Formula, Functional, Remark, E_form [eV/atom]
"a-Se-Te-Sb (25 at.% Te and 19 at.% Sb, balance Se)", ML-r²SCAN+rVV10, a learned potential made the glass, -0.02
amorphous Si75Ba16Fe9 oxynitride with 25% N, ML-r²SCAN+rVV10, a learned potential made the glass, -2.48